Estimates, from a fitted model

# ML-estimated atomic volume [Å³]; ML-estimated thermal conductivity k [W/(cm K)]; ML-estimated bulk modulus [GPa]
trigonal BrSr2O4F (P3_2), 16.26, 0.0118, 52
Ce3NbBr3O6, 17.70, 0.0174, 75
MgPr5SiCl3O5, 19.35, 0.0179, 76
Rh5Al2Sc3, 15.21, 0.72, 176
rhombohedral Au3Al7La (R-3c), 18.33, 0.207, 107
Ni2W, 12.31, 0.431, 254
Co3Nd6O16, 13.06, 0.0243, 130
In2K3SbSe7, 30.6, 0.0054, 17.6
Sn3Ba3S10, 25.2, 0.0090, 45.0
monoclinic NiCs2Br4 (P2_1), 37.8, 0.0054, 11.7
Hf11Rh4, 19.83, 0.0254, 130
monoclinic GaTe6P5Cl5F5 (P2_1), 26.3, 0.0094, 13.8
Ba2Ni(OK)6, 21.2, 0.0119, 42.0
Hf5In4Co2, 19.46, 0.096, 123
cubic TlZn (Pm-3m), 22.0, 0.444, 43.2
NiEuAs, 20.1, 0.086, 70